Estimates, from a fitted model

For each compound: ML-estimated Debye temperature θ_D [K]; ML-estimated volume modulus [GPa]; ML-estimated thermal conductivity k [W/(cm K)]; ML-estimated highest optical phonon frequency [cm⁻¹]; ML-estimated formation enthalpy [eV/atom]
CuFe2OSe2 (Pmmn): 239 47.3 0.034 489 -0.64
Ga0.5Sn0.5Pd: 211 125 0.20 197 -0.60
YSi3Pt: 369 132 0.20 405 -0.81
CuIr2Te3.7S0.3: 161 83 0.029 270 -0.28
DyCd3 intermetallic: 213 63 0.35 149 -0.33
Bi2PdRh intermetallic: 178 106 0.21 199 -0.31
Ce5Al4Pt2: 219 68 0.019 297 -0.81
TaSe1.5S0.5: 203 49.0 0.070 353 -0.99
CsCu2Te2 (cesium copper telluride) (I4/mmm, tetragonal): 160 29.6 0.063 182 -0.53
AsMn4Ni7: 379 147 0.13 311 -0.23
EuBMoSe6: 176 33.7 0.015 643 -0.72
MgMnBr4 (magnesium manganese bromide): 180 21.4 0.016 274 -1.50
Mg1.95Cd0.05Ge: 461 53 0.044 263 -0.35
Y0.07Ta0.93 intermetallic: 255 184 0.25 203 -0.01
Co0.94Mn0.06B1.97 (cobalt manganese boride) (P6/mmm, hexagonal): 805 249 0.31 909 -0.23
Mg4Pd7Si6 (magnesium palladium silicide): 345 132 0.23 388 -0.67